Surrogate-model predictions for real and hypothetical materials (not simulated directly).

When the MgBr2 (0001) [P-3m1]/TmN (100) [Fm-3m] interface is calculated with ML-r²SCAN+rVV10 with HSE06 band edges (remark: 4f levels left out), the valence offset (film less substrate) is -4.4 eV. We ran ML-r²SCAN+rVV10 with HSE06 band edges on the GdVO4 (100) [I4_1/amd]/InGaN2 (100) [Pmc2_1] [wurtzite (11-20)] interface (remark: 4f levels left out) and found that its valence offset (film less substrate) is -2.4 eV.